* hexagonal AlO$_4$N (P6$_3$, no. 173): ML-GW (G₀W₀@r2SCAN) predicted least direct gap 7.6 eV
* monoclinic ordered K$_{0.5}$Rb$_{0.5}$CaF$_3$ (Pc, no. 7): ML-r2SCAN+U shifted to the HSE06 gap birefringence at 589 nm 0.0021
* triclinic C$_{11}$H$_{13}$N$_2$O$_2$VS (P$\bar{1}$, no. 2): ML-r2SCAN+rVV10 shifted to the HSE06 gap efficiency of an ideal solar cell 0.5 μm thick by direct absorption 3 %
* monoclinic Zn$_2$Au$_2$Cu$_2$Y (C2/m, no. 12): ML-r2SCAN meta-GGA interband ε2 (5 eV) 6.0
* orthorhombic NpO$_2$Cl (Cmcm, no. 63): ML-HSE06 hybrid DFT predicted band gap with spin-orbit coupling 2.4 eV
* SrYInO4 (P21/c): ML-r2SCAN meta-GGA hole Frohlich coupling 5
* monoclinic tin(II) monofluorophosphate (P2$_1$/c, no. 14): ML-r2SCAN+rVV10 zero point energy 81 meV/atom
* Y2Zn2S5 (P-4m2): ML-r2SCAN meta-GGA Poisson ratio 0.31